Within ML-DFT-r2SCAN, a-HfO2 with a largely disordered Zr3Rh metal gate (remark: a learned potential made the glass) is found to have a unrelaxed work of separation of 3.86 J/m².
Ni3Cr on amorphous Al2O3 was studied in ML-DFT-r2SCAN (remark: a learned potential made the glass), where its unrelaxed work of separation equals 1.63 J/m².
a-Al2O3 with a largely disordered Au3Pb metal gate was studied in ML-DFT-r2SCAN (remark: a learned potential made the glass), where its unrelaxed work of separation equals 0.53 J/m².
Within ML-DFT-r2SCAN, a-ZrO2 with a GaTi metal gate (remark: a learned potential made the glass) is found to have a unrelaxed work of separation of 2.59 J/m².
Within ML-DFT-r2SCAN, a-HfSiO4 with a PdTi metal gate, with 2 O/nm² at the interface (remark: a learned potential made the glass) is found to have a unrelaxed work of separation of 2.15 J/m².
a-HfO2 with a Nb3Al metal gate was studied in ML-DFT-r2SCAN (remark: a learned potential made the glass), where its unrelaxed work of separation equals 2.47 J/m².
Within ML-DFT-r2SCAN, a-HfO2 with a Hf3Ru metal gate (remark: a learned potential made the glass) is found to have a unrelaxed work of separation of 3.66 J/m².
Within ML-DFT-r2SCAN, LuSn on amorphous ZrO2 with 7 O/nm² between them (remark: a learned potential made the glass) is found to have a unrelaxed work of separation of 3.95 J/m².